Values estimated by a neural network for materials that may not exist.

ML-DFT-r2SCAN gives YZrIn2 (space group #123) a shear modulus of 41.9 GPa. ML-r2SCAN+rVV10 predicts that In6IrO12 (space group #148) has a shear modulus of 65 GPa. ML-DFT-r2SCAN predicts that EuY2S4 (space group #1) has a shear modulus of 33.9 GPa. ML-DFT-r2SCAN predicts that TiNb4Al (space group #11) has a shear modulus of 47.8 GPa. ML-DFT-r2SCAN gives EuNi2GeSi (space group I4mm) a shear modulus of 56 GPa. ML-DFT-r2SCAN gives Sc4Be3Te2As3 (space group #3) a shear modulus of 57 GPa. ML-r2SCAN+rVV10 gives TiMoGa6 (space group #123) a shear modulus of 90 GPa. ML-DFT-r2SCAN gives CsRb2AsO4 (space group #121) a shear modulus of 12.5 GPa.